Surrogate-model predictions

With ML-hybrid DFT (HSE06), we obtain for a defect pair of the Fe interstitial and W incorporated on the Hf sublattice (Fe_{i}–W_{Hf}) in monoclinic HfO2 (space group P21/c, no. 14) (remark: shallow levels aren't counted) a trap level Et − Ev (+/0) of 3.65 eV.